A (001) slab of Sr3Si2As4 [C2/c] was studied in ML-r²SCAN+rVV10, where its IP equals 4.29 eV. Within ML-r²SCAN+rVV10, Cd2SnGeN4 [Pmn2_1] is found to have an estimated band gap of 0.36 eV. A (0001) slab of ErPt4B [P6/mmm] was studied in ML-RPBE, where its ΔE_ads(OH) at the RPBE level equals -0.56 eV. Within ML-r²SCAN, a pair of La_Au and Au_La antisite defects in La3AuN [P-4m2] (charge: 0) is found to have a site-exchange energy for two neighboring atoms of 3.06 eV. Ga6Sn6PbO16 [R3m] was studied in ML-r²SCAN+rVV10, where its estimated band gap equals 2.55 eV. Within ML-HSE06 with spin–orbit coupling, an InAsSb (Sb content 18.75%)/InAlAs (In content 12.5%) heterostructure (substrate: In0.8125Al0.1875As(001)) (remark: this method failed a lab check) is found to have a conduction band lineup (In0.125Al0.875As measured from InAs0.8125Sb0.1875) of 0.86 eV. Within ML-r²SCAN+rVV10 with HSE06 band edges, Al3Sc(111) on LiGaO2(100) (β-NaFeO2 structure) is found to have a φBn of 1.04 eV. orthorhombic calcium scandate (001) grown on rhombohedral Bi2GeTe4(0001) was studied in ML-r²SCAN+rVV10 with HSE06 band edges, where its valence band lineup (CaSc2O4 measured from Bi2GeTe4) equals -1.73 eV. Within ML-r²SCAN+rVV10, amorphous Sn82Zn11Mo7 oxide (remark: a learned potential made the glass) is found to have a ρ of 6.44 g/cm3. Within ML-r²SCAN, Ca3Zn3PtAu2 [I4/mmm] is found to have a Drude plasma energy ħΩ_p of 4.51 eV. Within ML-DD-RSH-CAM, Nb on the Mo site in In2MoO6 [P4_2/mnm] (remark: further charges may be stable) is found to have a (-/0) charge transition level above the VBM of 1.49 eV. bilayer Nb3IrS8 was studied in ML-r²SCAN+rVV10 (remark: this method failed a lab check), where its reversible work of separation per unit interface area equals 0.354 J/m^2. the single-layer gallium telluride/dicalcium nitride interface was studied in ML-r²SCAN+rVV10 with HSE06 band edges (remark: this method failed a lab check), where its φBn equals 0.48 eV. Al14GeAu3O13 [I4/mmm] was studied in ML-r²SCAN, where its formation energy per atom equals -2.60 eV per atom. RuSi64 [P-43m] was studied in ML-r²SCAN, where its average electron effective mass equals 0.41 m_0. Within ML-HSE06 with spin–orbit coupling, a gallium nitride/In0.3125Al0.25Ga0.4375N heterostructure (substrate: Al0.4375Ga0.5625N(0001)) (remark: this method failed a lab check) is found to have a conduction band lineup (In0.3125Al0.25Ga0.4375N measured from GaN) of -0.59 eV. Within ML-r²SCAN, quasi-harmonic to first order, LaMn2P2 [I4/mmm] is found to have an average linear CTE at 300 K (r2SCAN) of 12.8 ppm/°C. BaSmMnO6 [P3] (300 K) was studied in ML-r²SCAN, where its lattice thermal conductivity κl in the absence of isotopic disorder equals 2.55 W m⁻¹ K⁻¹. A neutral S vacancy defect in SrGdAgSe2S [Cmcm] (μ_S at the S-rich limit) was studied in ML-r²SCAN+rVV10, where its formation energy E_f equals 3.38 eV. SrGdAgSe3 [Pnma] was studied in ML-r²SCAN+rVV10 and PBEsol, where its static εr equals 15.9. Within ML-r²SCAN+rVV10 with HSE06 band edges, tetragonal HgCdTe2(001) [zincblende (100)] grown on rhombohedral CaGa2As2(20-25) is found to have a valence band lineup (HgCdTe2 measured from CaGa2As2) of -1.29 eV. Within ML-HSE06, Co on the Y site in YAM (yttrium aluminum monoclinic) (remark: further charges may be stable) is found to have a (0/+) charge transition level above the VBM of 0.88 eV. Within ML-r²SCAN, a molybdenum disilicide/α-Ga2O3(0001) Schottky junction is found to have an interface energy of -0.20 J/m^2. a film of gallium tantalate on gallium nitride was studied in ML-r²SCAN with hybrid band edges (remark: a learned potential made the glass; this method failed a lab check), where its electron injection barrier equals 1.56 eV.